Surrogate-model predictions for real and hypothetical materials:

Crystal, Symmetry, Case, Theory, Surface energy [J/m2]
LiSrAl, Pnma, (001) surface, ML-DFT-r2SCAN, 0.6